Estimates for ideal, clean interfaces

Task: estimate the ML-predicted r2SCAN+rVV10 result for YGe₃(010) [Cmcm] with a cobalt monoboride (210) [Pnma] overlayer.
Answer: work of separation 3.33 J/m²